Surrogate-model predictions

We ran ML-estimated r²SCAN+rVV10 on Fm-3m Co2FeAl(110) on P63/mmc Zn(10-10) and found that its interfacial work of separation is 3.02 J/m².
We ran ML-estimated r²SCAN+rVV10 on a cubic GaAs (110)/rhombohedral InF3 (01-12) stack and found that its interfacial work of separation is 0.84 J/m².
When an orthorhombic CoB (110)/orthorhombic Al2TiO5 (010) stack is calculated with ML-estimated r²SCAN+rVV10 (remark: this method failed a lab check: work of separation), the interfacial work of separation is 1.37 J/m².
When I4/mmm TiAl3(001) on Pnma Ni2Ge(001) is calculated with ML-estimated r²SCAN+rVV10, the interfacial work of separation is 4.26 J/m².